# Values estimated by a neural network for real and hypothetical materials (not first-principles results)

NaFe2CuO4 in Cm (temperature: 300 K) was studied in ML-r²SCAN+U, where its monoisotopic lattice thermal conductivity equals 6.5 W/(m·K).
KGaAs4 in Pnma (temperature: 300) was studied in ML-DFT-r2SCAN, where its isotopically pure average lattice thermal conductivity at room temperature (r2SCAN, BTE) equals 2.74 W/(m·K).
Within ML-r²SCAN+rVV10, Mg2Si2Ag4BiSb3Te14 in P2_1/c is found to have an isotopically pure average lattice thermal conductivity at room temperature (r2SCAN, BTE) of 0.42 W/(m·K).
Within ML-DFT-r2SCAN, KInO2 in R-3c is found to have an isotopically pure average lattice thermal conductivity at room temperature (r2SCAN, BTE) of 8.7 W/(m·K).
Within ML-DFT-r2SCAN, Y2FeIrO8 in Cmmm (temperature: 300 K) is found to have a monoisotopic lattice thermal conductivity of 6.3 W/(m·K).
RaSrSc2Al2O8 in P4/mmm (at 300 K) was studied in ML-DFT-r2SCAN, where its monoisotopic lattice thermal conductivity equals 6.2 W/(m·K).
LaNdO3 in Cm was studied in ML-DFT-r2SCAN, where its isotopically pure average lattice thermal conductivity at room temperature (r2SCAN, BTE) equals 4.6 W/(m·K).
Within ML-r²SCAN+U, Y4CoCr3O12 in P-1 (temperature: 300 K) is found to have a monoisotopic lattice thermal conductivity of 9.9 W/(m·K).